{"formula": "W(SbO4)F", "sg": "No. 2", "xc": "ML-r2SCAN+U", "remark": "without LO-TO splitting", "highest Γ-point phonon frequency [cm^-1]": 990}
{"formula": "Mn2FeAlS4", "sg": "No. 121", "xc": "ML-r2SCAN", "remark": "without LO-TO splitting", "highest Γ-point phonon frequency [cm^-1]": 400}
{"formula": "Li2Ge2SeS2O", "sg": "No. 14", "xc": "ML-r2SCAN", "remark": "without LO-TO splitting", "highest Γ-point phonon frequency [cm^-1]": 696}
{"formula": "LaGaGePb2S7", "sg": "No. 2", "xc": "ML-r2SCAN+rVV10", "remark": "without LO-TO splitting", "highest Γ-point phonon frequency [cm^-1]": 417}
{"formula": "BaDy2NiO5", "sg": "Immm", "xc": "ML-r2SCAN+U", "remark": "without LO-TO splitting", "highest Γ-point phonon frequency [cm^-1]": 748}
{"formula": "BaCdAsH", "sg": "No. 186", "xc": "ML-r2SCAN", "remark": "without LO-TO splitting", "highest Γ-point phonon frequency [cm^-1]": 1231}
{"formula": "Sr4MgZnS6", "sg": "P1", "xc": "ML-r2SCAN", "remark": "without LO-TO splitting", "highest Γ-point phonon frequency [cm^-1]": 335}
{"formula": "Cs2CdGeS4", "sg": "Pca21", "xc": "ML-r2SCAN+rVV10", "remark": "without LO-TO splitting", "highest Γ-point phonon frequency [cm^-1]": 407}